Formula	Symmetry	Theory	T<sub>lum</sub> (film thickness 10 nm) [%]
hexagonal Mg<sub>4</sub>In<sub>3</sub>GePt	P-62m	ML-r2SCAN	14.6
cubic intermetallic Ta<sub>3</sub>Mn	Fm-3m	ML-r2SCAN	17.3
CrTa4AlAs	P4/mmm	ML-r2SCAN	17.4
Ag2HfAs3	Imm2	ML-r2SCAN+rVV10	31.9